formula	symmetry	system	method	result
monoclinic HfGeBr4Cl2	Cm, #8	-	ML-DFT-r2SCAN	incompressibility 8 GPa
hexagonal ruthenium metal	P63/mmc, #194	Ba at infinite dilution	ML-DFT-r2SCAN	E_sol relative to the pure solute element 6.1 eV
orthorhombic Sc6Co5Rh	Cmmm, #65	-	ML-DFT-r2SCAN	unscreened plasma frequency 3.6 eV
Sn15H14Br2O4	P-1	-	ML-r2SCAN+rVV10	hole effective mass mp* 1.2 m_e
monoclinic NaLi5MgTe4	P21/m, #11	pair of Li_Na and Na_Li antisite defects, charge: 0	ML-r2SCAN+rVV10	site-exchange energy for two neighboring atoms 0.3 eV
MgAl2SiAs4	Pc	temperature: 300	ML-DFT-r2SCAN	direction-averaged phonon thermal conductivity of the isotopically pure crystal at room temperature from the Boltzmann transport equation with r2SCAN 27 W/mK
hexagonal Sc4GeC2Sb (11-20)	P-6m2, #187	-	ML-DFT-r2SCAN	work function Φ 3.2 eV
cubic CaNbO3	Pm-3m, #221	interstitial O (O_i) diffusion, path: the easiest	ML-r2SCAN on a learned potential's paths	activation energy for migration 0.6 eV